monoclinic Ga2O3 (100) on top of CuAlTe2 (001) by ML-r²SCAN+rVV10 (remark: this method failed a lab check) → interface separation energy 0.22 J/m2
Pd13Te3 (110) on top of Ge2As2Te5 (0001) by ML-r²SCAN+rVV10 (remark: this method failed a lab check) → interface separation energy 1.52 J/m2